Sb(01-12)/1L PdS2
functional: ML-r2SCAN+rVV10
unrelaxed interfacial cleavage energy: 0.4 J m⁻²

Pt(100)/1L InSe
functional: ML-r2SCAN+rVV10
unrelaxed interfacial cleavage energy: 1.4 J m⁻²